Estimates, from a fitted model

Each compound, then its ML-estimated Debye θ [kelvin]
Al12Fe4La 500
Au3Ge0.2Sn0.8 138
Ga2S9 220
ZrFe0.16Co1.84 365
Co3GeHo2 297
Gd3Sb5Ti 234
BiS3 196
RhB3 685
Cd2Sb2Sm 199
CaCeO3 452
YbBiS3 215
C0.93Pt0.07Te2 131
CCo6Cr6 513
Ga2Os2Tb 265
ErIPd4 219
LuMn3Si2 (P6/mmm) 446
Gd1.95Pr0.05O3 369
Mo8Ga40.3Fe0.7 274
Gd2Ge2MgPt2Se12 208
LaFe2GeP 385
CrSb0.7As0.3 (P63/mmc) 337
CoHo6Sb2 221
As2Mn2Yb (P-3m1) 268
CoLaSb2 277
Co0.5Mo0.5 419
NiSSi (I4_1md) 508
MgNiSe 323
InV3 336
Cu3GaTb3 226
Hf0.65Ta0.35 152
IrMnNiSn 258
AuSiTm 301